## orthorhombic YMg14NbAlMo3 [Amm2, orthorhombic]
ML-r2SCAN meta-GGA results
spectral reflectance R(λ) at 450 nm: 59 %

## tetragonal Lu4Pb2C [I4/mmm, tetragonal]
ML-r2SCAN meta-GGA results
spectral reflectance R(λ) at 450 nm: 44 %

## orthorhombic CaZn2AlSi [Imm2, orthorhombic]
ML-r2SCAN meta-GGA results
spectral reflectance R(λ) at 450 nm: 55 %

## monoclinic YCa4Rh [C2/m, monoclinic]
ML-r2SCAN meta-GGA results
spectral reflectance R(λ) at 450 nm: 47 %

## orthorhombic Hf3Mg3Ga8Ag3Sn5 [Pnma, orthorhombic]
ML-r2SCAN meta-GGA results
spectral reflectance R(λ) at 450 nm: 65 %

## orthorhombic Ni5InLa [Amm2, orthorhombic]
ML-r2SCAN meta-GGA results
spectral reflectance R(λ) at 450 nm: 52 %

## SrPtAl5 [P4/mmm]
ML-r2SCAN meta-GGA results
spectral reflectance R(λ) at 450 nm: 57 %

## orthorhombic ScTiPt2 [Amm2, orthorhombic]
ML-r2SCAN meta-GGA results
spectral reflectance R(λ) at 450 nm: 47 %